# Properties predicted by machine learning for known or invented materials (not first-principles results)

Fm-3m Pt(110) on Fm-3m Au(100); ML-r2SCAN+rVV10 (remark: this method failed a lab check); separation work 3.2 J/m²
Co2B(110) on an Au(111) substrate; ML-r2SCAN+rVV10 (remark: this method failed a lab check); separation work 3.1 J/m²
cubic CdS(110) on a BaO(100) substrate; ML-r2SCAN+rVV10 (remark: this method failed a lab check); separation work 0.6 J/m²
F-43m AlAs(110) on Immm CsS(011), fit 4; ML-r2SCAN+rVV10 (remark: this method failed a lab check); separation work 0.3 J/m²
NaF(100) on a NaBr(110) substrate; ML-r2SCAN+rVV10 (remark: this method failed a lab check); separation work 0.2 J/m²
Tl(0001) on an As2Te3(001) substrate; ML-r2SCAN+rVV10 (remark: this method failed a lab check); separation work 0.6 J/m²
Ta2C(0001) on a K2SO4(100) substrate; ML-r2SCAN+rVV10 (remark: this method failed a lab check); separation work 0.4 J/m²
P63cm YInO3(11-20) on I4/mmm BaO2(110); ML-r2SCAN+rVV10 (remark: this method failed a lab check); separation work 1.0 J/m²
PrOCl(001) on a BaO2(001) substrate; ML-r2SCAN+rVV10 (remark: this method failed a lab check); separation work 0.4 J/m²
R-3m Sb(0001) on P-421m BaS3(101); ML-r2SCAN+rVV10 (remark: this method failed a lab check); separation work 0.4 J/m²
NiAl(110) on a Co2MnSi(110) substrate; ML-r2SCAN+rVV10 (remark: this method failed a lab check); separation work 4.0 J/m²
I41md TaAs(103) on R3m GeTe(11-20); ML-r2SCAN+rVV10 (remark: this method failed a lab check); separation work 0.8 J/m²
GaAs(111)A on a MgF2(110) substrate; ML-r2SCAN+rVV10 (remark: this method failed a lab check); separation work 0.5 J/m²
BaAg2(011) on a CaF2(111) substrate; ML-r2SCAN+rVV10 (remark: this method failed a lab check); separation work 0.4 J/m²
RbLuSe2(10-14) on a PbSe(100) substrate; ML-r2SCAN+rVV10 (remark: this method failed a lab check); separation work 0.7 J/m²
Ccce AuSn4(001) on Pm-3m CsBr(110); ML-r2SCAN+rVV10 (remark: this method failed a lab check); separation work 0.3 J/m²
WSe2(0001) on a Ba5Ta4O15(0001) substrate; ML-r2SCAN+rVV10 (remark: this method failed a lab check); separation work 0.4 J/m²
BaZnF4(010) on a Cu(111) substrate; ML-r2SCAN+rVV10 (remark: this method failed a lab check); separation work 0.6 J/m²
Pnma TcP3(100) on Fd-3m HfMo2(100); ML-r2SCAN+rVV10 (remark: this method failed a lab check); separation work 4.4 J/m²
RbBr(110) on a RuSe2(100) substrate; ML-r2SCAN+rVV10 (remark: this method failed a lab check); separation work 0.4 J/m²
P4mm PbTiO3(100) on Fm-3m GeTe(100); ML-r2SCAN+rVV10 (remark: this method failed a lab check); separation work 0.6 J/m²
GaP(100) on a LiIn3O5(100) (Pna2_1) substrate, coincidence cell 2; ML-r2SCAN+rVV10 (remark: this method failed a lab check); separation work 2.1 J/m²
AlF3(01-12) on an AgCd2GaS4(100) substrate; ML-r2SCAN+rVV10 (remark: this method failed a lab check); separation work 0.6 J/m²
R-3c Al2O3(01-12) on R-3m BaGeF6(10-10), fit 2; ML-r2SCAN+rVV10 (remark: this method failed a lab check); separation work 0.8 J/m²